# A fitted model's guesses for possibly hypothetical materials (not first-principles results)

According to ML-r²SCAN, Hf$_3$Mn$_2$In (space group Ia-3d, #230) has a plasma frequency of 2.96 eV.
At the ML-r²SCAN level, Mg$_4$RhGa (space group P4/mmm, #123) shows a plasma frequency of 5.40 eV.
At the ML-r²SCAN level, Zr$_5$PdSb$_3$ (space group Ibam, #72) shows a plasma frequency of 2.46 eV.
At the ML-r²SCAN level, Mg$_3$GaSn$_2$ (space group C2/c, #15) shows a plasma frequency of 6.61 eV.
According to ML-r²SCAN, Y$_2$CoTi$_2$N$_5$ (space group R-3m, #166) has a plasma frequency of 2.20 eV.
At the ML-r2SCAN+rVV10 level, K3LiU2Se6 (space group C2/m) shows a plasma frequency of 0.28 eV.
At the ML-r²SCAN level, ZrTaTi$_2$Nb$_7$Mo (space group P23, #195) shows a plasma frequency of 3.69 eV.
At the ML-r²SCAN level, Co$_3$BeSi$_4$ (space group I-4m2, #119) shows a plasma frequency of 4.75 eV.
According to ML-r²SCAN, BaPtAl$_4$ (space group Cmcm, #63) has a plasma frequency of 4.43 eV.
According to ML-r²SCAN, CaNi6Sn6 (space group Immm) has a plasma frequency of 3.32 eV.
At the ML-r²SCAN level, BaPdSi$_3$ (space group I4mm, #107) shows a plasma frequency of 4.79 eV.
According to ML-r²SCAN, Er$_2$HfPt$_9$ (space group P4/mmm, #123) has a plasma frequency of 4.10 eV.